Properties predicted by machine learning for possibly hypothetical materials.

Within ML-r2SCAN+rVV10, amorphous Ge16Se48Te36 (remark: a learned potential made the glass) is found to have a formation energy per atom of -0.03 eV/atom.
Within ML-r2SCAN meta-GGA, In3Ca on amorphous ZrO2 (remark: a learned potential made the glass) is found to have a work of adhesion Wad for rigid separation of 1.72 J/m^2.
The Va_S⁰ defect in CuCd₂GaS₄ in I-42m, tetragonal (S-rich) was studied in ML-r2SCAN meta-GGA, where its formation enthalpy equals 2.77 eV.
Interstitial calcium diffusion in Ca₂CrNbS₆ in C2/m, monoclinic (ion charge: 2, path: the easiest) was studied in ML-HSE06 on a learned potential's paths, where its Em equals 0.80 eV.